Machine-learning estimates, not calculations

We ran ML-estimated r2SCAN+rVV10 on a beryllium(0001)/LaPt<sub>2</sub>(110) junction and found that its ideal work of separation (W<sub>sep</sub>) is 3.19 J/m2.
When a PdGa(110)/α-W(110) junction is calculated with ML-estimated r2SCAN+rVV10, the ideal work of separation (W<sub>sep</sub>) is 3.91 J/m2.
We ran ML-estimated r2SCAN+rVV10 on a manganese antimonide (10-11)/Ag<sub>2</sub>BaGeS<sub>4</sub>(100) junction (remark: this method failed a lab check: work of separation) and found that its ideal work of separation (W<sub>sep</sub>) is 0.97 J/m2.
We ran ML-estimated r2SCAN+rVV10 on a calcium hydride chloride (001)/Y<sub>3</sub>TaO<sub>7</sub>(010) junction and found that its ideal work of separation (W<sub>sep</sub>) is 0.64 J/m2.
When a platinum(111)/NbIr<sub>3</sub>(110) junction is calculated with ML-estimated r2SCAN+rVV10, the ideal work of separation (W<sub>sep</sub>) is 4.83 J/m2.
When a titanium monoselenide (10-10)/InGaO<sub>3</sub>(0001) junction is calculated with ML-estimated r2SCAN+rVV10 (remark: this method failed a lab check: work of separation), the ideal work of separation (W<sub>sep</sub>) is 1.32 J/m2.
When a Mo<sub>3</sub>Ga(111)/strontium zinc oxide (001) junction is calculated with ML-estimated r2SCAN+rVV10 (remark: this method failed a lab check: work of separation), the ideal work of separation (W<sub>sep</sub>) is 2.4 J/m2.
When an yttrium dihydride (111)/lithium phosphide (0001) junction is calculated with ML-estimated r2SCAN+rVV10 (remark: this method failed a lab check: work of separation), the ideal work of separation (W<sub>sep</sub>) is 0.86 J/m2.
We ran ML-estimated r2SCAN+rVV10 on an aluminum(100)/palladium diarsenide (100) junction and found that its ideal work of separation (W<sub>sep</sub>) is 1.73 J/m2.
We ran ML-estimated r2SCAN+rVV10 on Fm-3m Ag(100) on R-3 Pd20Te7(01-12) and found that its ideal work of separation (W<sub>sep</sub>) is 2.12 J/m2.
We ran ML-estimated r2SCAN+rVV10 on I41/amd Sn(110) on R-3m KTbS2(10-11) (remark: this method failed a lab check: work of separation) and found that its ideal work of separation (W<sub>sep</sub>) is 0.59 J/m2.
We ran ML-estimated r2SCAN+rVV10 on a zinc gallium telluride (001)/cobalt chromite (100) junction and found that its ideal work of separation (W<sub>sep</sub>) is 1.35 J/m2.
We ran ML-estimated r2SCAN+rVV10 on a barium nickelate (11-20)/Sr<sub>4</sub>P<sub>2</sub>O(001) junction and found that its ideal work of separation (W<sub>sep</sub>) is 1.41 J/m2.
We ran ML-estimated r2SCAN+rVV10 on P4/nmm Bi2OS2(001) on Immm RbO(013) and found that its ideal work of separation (W<sub>sep</sub>) is 0.22 J/m2.
When a silver metagermanate (001)/tin selenide (100) [Pnma] junction is calculated with ML-estimated r2SCAN+rVV10, the ideal work of separation (W<sub>sep</sub>) is 1.12 J/m2.
When a tetragonal molybdenum dioxide (100)/Sr<sub>4</sub>As<sub>2</sub>O(001) junction is calculated with ML-estimated r2SCAN+rVV10 (remark: this method failed a lab check: work of separation), the ideal work of separation (W<sub>sep</sub>) is 1.12 J/m2.
We ran ML-estimated r2SCAN+rVV10 on an YbPd(111)/CaMg<sub>2</sub>Bi<sub>2</sub>(0001) junction (remark: this method failed a lab check: work of separation) and found that its ideal work of separation (W<sub>sep</sub>) is 2.38 J/m2.
When Pm-3m NbIr3(111) on Pm-3m HoTl(111) is calculated with ML-estimated r2SCAN+rVV10, the ideal work of separation (W<sub>sep</sub>) is 3.55 J/m2.
When a molybdenum monocarbide (11-20)/PtCoO<sub>2</sub>(0001) junction is calculated with ML-estimated r2SCAN+rVV10, the ideal work of separation (W<sub>sep</sub>) is 6.24 J/m2.
We ran ML-estimated r2SCAN+rVV10 on an iron palladium (101)/iron diselenide (010) junction (remark: this method failed a lab check: work of separation) and found that its ideal work of separation (W<sub>sep</sub>) is 2.09 J/m2.
When a silver oxide (110)/hafnium triselenide (001) junction is calculated with ML-estimated r2SCAN+rVV10, the ideal work of separation (W<sub>sep</sub>) is 0.85 J/m2.
We ran ML-estimated r2SCAN+rVV10 on Fm-3m HoTe(100) on Pa-3 PtAs2(100) (remark: this method failed a lab check: work of separation) and found that its ideal work of separation (W<sub>sep</sub>) is 1.57 J/m2.
When Pm-3m CsHgF3(110) on F-43m ZnS(110) is calculated with ML-estimated r2SCAN+rVV10, the ideal work of separation (W<sub>sep</sub>) is 0.98 J/m2.
We ran ML-estimated r2SCAN+rVV10 on Cmcm ScGe(111) on P63/mmc WB2(0001) and found that its ideal work of separation (W<sub>sep</sub>) is 3.77 J/m2.